Formula & Method & Remark & n-type barrier height [eV] \\
\hline
NbPd$_3$(112) (I4/mmm) deposited on thulium oxyiodide (001) (P4/nmm) & ML-r2SCAN+rVV10 with HSE06 band edges & this method failed a lab check; 4f levels left out & 1.1 \\
tungsten disilicide (110) (I4/mmm) deposited on barium disilicate (100) (Pnma) & ML-r2SCAN+rVV10 with HSE06 band edges & this method failed a lab check & 3.1 \\
iron rhodium (100) (Pm$\bar{3}$m) deposited on CaO$_2$H$_2$(0001) (P$\bar{3}$m1) & ML-r2SCAN+rVV10 with HSE06 band edges & this method failed a lab check & 2.1 \\
I41/amd YSi2(001) on P-3m1 CaMg2Sb2(0001), fit 2 & ML-r2SCAN+rVV10 with HSE06 band edges & this method failed a lab check & 1.0 \\